Estimated by a model fitted to DFT

| formula | case | functional | binding energy (positive if they attract) (Be_Hf(-2) + C_i(+1) → Be_Hf–C_i(-1)) [eV] |
|---|---|---|---|
| Hf0.5Zr0.5O2 in hafnia's polar orthorhombic form, with Hf and Zr in alternate (001) planes | Be_Hf-C_i complex | ML-HSE06 | 2.18 |